Machine-learning estimates, not calculations

Within surrogate HSE06, an interstitial H atom paired with Cu occupying one W site at nearest-neighbour distance in bulk 2H-WS2 is found to have a binding energy (attraction positive) for Cu_W(-2) + H_i(+1) → Cu_W–H_i(-1) of 1.7 eV.
A nearest-neighbor pair of a Na atom at an interstitial site and a La atom occupying an Al site in w-AlN was studied in ML-estimated HSE06 (remark: shallow levels aren't counted), where its transition level for +2/+1 relative to the VBM equals 0.17 eV.